## NiAl(110) on TiO2(110) (brookite structure)
ML-r2SCAN+rVV10 with HSE06 band edges results
electron Schottky barrier: 0.31 eV

## Cd (0001) on a MgF₂ (100) substrate
ML-r2SCAN+rVV10 with HSE06 band edges results
electron Schottky barrier: 1.87 eV

## Bi (0001) on a LaScO₃ (001) substrate
ML-r2SCAN+rVV10 with HSE06 band edges results
electron Schottky barrier: 3.11 eV

## Bi (0001) on a Si-terminated La₂SiO₅ (010) substrate
ML-r2SCAN+rVV10 with HSE06 band edges results
electron Schottky barrier: 2.64 eV

## Al₃Sc (111) on an Y₂O₃ (110) substrate
ML-r2SCAN+rVV10 with HSE06 band edges results
electron Schottky barrier: 1.72 eV

## Cu₃Au (111) on an YVO₄ (100) substrate
ML-r2SCAN+rVV10 with HSE06 band edges results
electron Schottky barrier: 0.42 eV

## Sc (0001) on a bixbyite-structured In₂O₃ (110) substrate
ML-r2SCAN+rVV10 with HSE06 band edges results
electron Schottky barrier: -0.58 eV

## RuAl (110) on a BaWO₄ (001) substrate
ML-r2SCAN+rVV10 with HSE06 band edges results
electron Schottky barrier: 1.97 eV

## Re(0001) on SiC(10−10) (4H structure)
ML-r2SCAN+rVV10 with HSE06 band edges results
electron Schottky barrier: 1.63 eV

## CuAu(101) on HfSiO4(101) (zircon structure)
ML-r2SCAN+rVV10 with HSE06 band edges results
electron Schottky barrier: 4.12 eV

## Sn(100) on MgO(001) (rock salt structure)
ML-r2SCAN+rVV10 with HSE06 band edges results
electron Schottky barrier: 3.94 eV

## Ga (010) on a LiCl (001) substrate
ML-r2SCAN+rVV10 with HSE06 band edges results
electron Schottky barrier: 4.37 eV

## AgMg (110) on a β-gallia-structured Al₂O₃ (100) substrate
ML-r2SCAN+rVV10 with HSE06 band edges results
electron Schottky barrier: 1.91 eV

## Cu(111) on LaInO3(100) (orthorhombic perovskite structure)
ML-r2SCAN+rVV10 with HSE06 band edges results
electron Schottky barrier: 1.58 eV

## Al(001) on ZnO(10−10) (wurtzite structure)
ML-r2SCAN+rVV10 with HSE06 band edges results
electron Schottky barrier: -0.40 eV

## NiAl (110) on an YVO₄ (100) substrate
ML-r2SCAN+rVV10 with HSE06 band edges results
electron Schottky barrier: 0.31 eV

## Ni (111) on a K-terminated KMgF₃ (001) substrate
ML-r2SCAN+rVV10 with HSE06 band edges results
electron Schottky barrier: 5.68 eV

## CuZn (110) on an YAlO₃ (100) substrate
ML-r2SCAN+rVV10 with HSE06 band edges results
electron Schottky barrier: 3.28 eV

## CuPd(110) on HfO2(−111) (baddeleyite structure)
ML-r2SCAN+rVV10 with HSE06 band edges results
electron Schottky barrier: 2.32 eV

## Bi(0001) on Sr-ended SrHfO3(101) (orthorhombic perovskite structure)
ML-r2SCAN+rVV10 with HSE06 band edges results
electron Schottky barrier: 3.53 eV

## Nb (110) on a LiNbO₃ (11−20) substrate
ML-r2SCAN+rVV10 with HSE06 band edges results
electron Schottky barrier: 0.76 eV

## Ti (0001) on a LiGaO₂ (010) substrate
ML-r2SCAN+rVV10 with HSE06 band edges results
electron Schottky barrier: 0.74 eV

## Rh (001) on a Sr-terminated SrSnO₃ (010) substrate
ML-r2SCAN+rVV10 with HSE06 band edges results
electron Schottky barrier: 0.63 eV

## Ag(001) on MgF2(101) (rutile structure)
ML-r2SCAN+rVV10 with HSE06 band edges results
electron Schottky barrier: 2.90 eV